- Sc3Ni12Al (P4/mmm, no. 123): ML-DFT-r2SCAN formation energy from the elements -0.4 eV/atom
- Pt2FeGa (Fm-3m), (211) surface: ML-DFT-r2SCAN vacuum work function 4.7 eV
- Cu2MgSiSeS3 (Cm, no. 8), N-for-Se substitution (NSe): ML-DFT-HSE06 (remark: further charges may be stable) acceptor ionization energy (0/-) 0.6 eV
- niobium iron antimonide half-Heusler, calculated at 300 K: ML-DFT-r2SCAN kL (no isotope scattering) 33 W/mK
- silver gallate (R-3m, no. 166), (01-12) surface, from the bulk band edges: ML-DFT-HSE06 E_vac − E_VBM 6.3 eV
- Al3Sc(111) on LaInO3(001) (orthorhombic perovskite structure): ML-r2SCAN+rVV10 (remark: this method failed a lab check) reversible work per unit area to separate the interface into two free surfaces 2.0 J/m2
- BeNiSi2As4 (Pc, no. 7): ML-DFT-r2SCAN elastic shear modulus 52 GPa
- ZrTi3Zn4 (P4/mmm, no. 123), Zn/Zr site exchange, charge: 0: ML-DFT-r2SCAN defect formation energy E_form of a closely spaced antisite pair 1.4 eV
- GeSi (F-43m, no. 216), H interstitial defect (H_i): an ML model of the study of a defect (r2SCAN+rVV10, against HSE06's band edges) (remark: further charges may be stable) defect formation energy E_f (EF at midgap, most favorable chemical potentials) 2.2 eV
- Ba3MgIr2O9 (P-3m1): ML-DFT-r2SCAN formation energy from the elements -2.2 eV/atom
- F-type samarium pyrosilicate: ML-r2SCAN+rVV10, without spin-orbit coupling, averaged at 300 K, over all directions direction-averaged hole mass 11 mₑ
- La5Zn9Cd6P15 (Pm-3m, no. 221), calculated at 300 K: ML-DFT-r2SCAN kL (no isotope scattering) 1.7 W/mK